ML-r²SCAN predicts that NdGaO3 (Pnma) has a ΔH_f of -2.95 eV atom⁻¹.
ML-r²SCAN gives crystalline HfC/a-HfO2 (remark: a learned potential made the glass) a work per unit area to separate the interface without relaxation of 1.88 J/m2.
ML-r²SCAN gives monoclinic HgCu3Pd4 (C2/m, monoclinic) a bulk modulus B of 159 GPa.
ML-r²SCAN+U+rVV10 predicts that orthorhombic Cu2SrO3 (Cmmm, orthorhombic) has a bulk modulus B of 112 GPa.